{"formula": "ordered In1.5Al0.5O3 (001) surface", "sg": "P-1, No. 2", "case": "from the bulk band edges", "xc": "ML-HSE06", "valence band maximum below the vacuum level [eV]": 7.49}
{"formula": "Cu2CaO4 (001) surface", "sg": "I4_1/amd, No. 141", "case": "from the bulk band edges", "xc": "ML-r2SCAN", "valence band maximum below the vacuum level [eV]": 6.11}
{"formula": "Pt2Nb2O7 (11-2) surface", "sg": "C2/c, No. 15", "case": "from the bulk band edges", "xc": "ML-r2SCAN", "valence band maximum below the vacuum level [eV]": 5.84}
{"formula": "Li4WO5 (110) surface", "sg": "I4/m, No. 87", "case": "from the bulk band edges", "xc": "ML-HSE06", "valence band maximum below the vacuum level [eV]": 6.85}